These calculated values have been blurred a little, so none is exact

approximate HSE06 run on α-quartz SiO2, Al on Si's site next to Sn on Si's site (remark: some electrons of Al_Si–Sn_Si(-2) may be the host's own) finished: complex binding energy with E_F at the conduction band's bottom = -1.21 eV
approximate HSE06 run on bixbyite Y2O3, one Al atom in place of a host Y atom as a nearest neighbour of an interstitial O atom finished: reaction energy gain for Al_Y(0) + O_i(0) → Al_Y–O_i(0) = 0.58 eV
approximate HSE06 run on diamond, Sn on the C sublattice and S on the C sublattice on neighbouring sites finished: fixed-charge binding energy for S_C(+1) + Sn_C(0) → S_C–Sn_C(+1) = -0.59 eV
approximate HSE06 run on cuprite Cu2O, Zn on the Cu site beside Mg on the Cu site (remark: the host may rearrange around Mg_Cu–Zn_Cu(0)) finished: neutral binding energy = 1.41 eV
approximate HSE06 run on β-Ga2O3, nearest-neighbour configuration of a single Hf atom replacing Ga and Al substituting for Ga finished: binding energy (positive if they attract) (Fermi level at mid-gap) = 0.27 eV
approximate HSE06 run on bulk 2H-WS2, O_S substitutional defect with the Cl_S substitutional defect as its nearest neighbour finished: binding energy for E_F pinned at the valence band's top = 0.11 eV
approximate HSE06 run on diamond cubic Si in Fd-3m, germanium substituting for silicon next to a carbon atom at an interstitial site finished: binding energy (positive if they attract) (Ge_Si(0) + C_i(0) → Ge_Si–C_i(0)) = 0.28 eV
approximate HSE06 run on wurtzite ZnO, N-on-O substitution directly beside the V_Zn defect (remark: N_O–v_Zn(+3) can rearrange into a lower defect; N_O–v_Zn can rearrange into a lower defect; the host may rearrange around N_O(+3)) finished: pair binding energy for a Fermi level at the valence band's top = 5.05 eV
approximate HSE06 run on Hf0.5Zr0.5O2 in hafnia's polar orthorhombic form, with Hf and Zr in alternate (001) planes, Al at a site normally held by Hf immediately neighbouring a single Ti atom replacing Hf (remark: Al_Hf–Ti_Hf(+1) can rearrange into a lower defect; Al_Hf–Ti_Hf can rearrange into a lower defect; the host may rearrange around Al_Hf–Ti_Hf(+1); the host may rearrange around Al_Hf(+1); the host may rearrange around Ti_Hf(+2)) finished: binding energy at E_F = the host's own trapped hole's level = -0.33 eV
approximate HSE06 run on bixbyite In2O3, Zr on In's site next to a vacancy of O finished: binding energy of the +3 complex = -1.04 eV
approximate HSE06 run on monoclinic HfO2, Ba on Hf's site next to In on Hf's site (remark: the host may rearrange around Ba_Hf–In_Hf(-1); the host may rearrange around Ba_Hf(0)) finished: binding energy of the pair in charge state -1 = 0.86 eV
approximate HSE06 run on 4H-SiC, nearest-neighbor pair of substitutional silicon on the carbon sublattice and a Sc_Si substitution finished: neutral-state association energy = 1.1 eV
approximate HSE06 run on wurtzite GaN, nearest-neighbor pair of Sn replacing a Ga atom and S in place of one N atom finished: neutral-state association energy = -0.95 eV
approximate HSE06 run on zinc-blende SiGe, fluorine interstitial beside a Sb_Si substitution, an ordered alloy (remark: F_i can rearrange into a lower defect) finished: charge-neutral pair binding energy = 1.29 eV
approximate HSE06 run on α-Al2O3, calcium substituting for aluminum paired with a N_O substitution finished: binding energy of the pair in charge state -1 = 0.36 eV
approximate HSE06 run on 2H-AlN, Ca on the Al site next to Zn at an Al site finished: charge-conserving binding energy for Ca_Al(0) + Zn_Al(-1) → Ca_Al–Zn_Al(-1) = 0.79 eV